# Machine-learning estimates for materials that may not exist (not calculations)

With ML-r²SCAN, we obtain for Sc₃CuGa₂ (Cmcm) an elastic constant C66 of 56.8 GPa.
With ML-r²SCAN, we obtain for PaCr₂B₆ (Fddd) an elastic constant C66 of 224.9 GPa.
With ML-r²SCAN, we obtain for Y₃FePd₂ (P4/mmm) an elastic constant C66 of 30.4 GPa.
Calculations on Y₃LuTi₂In₂N₂ (P-4m2) with ML-r²SCAN yield an elastic constant C66 of 65.8 GPa.